Surrogate-model predictions for known or invented materials (not calculations).

Compound; Space group; Functional; Shear modulus [GPa]
K8LiTe; P3m1; ML-DFT-r2SCAN; 3.60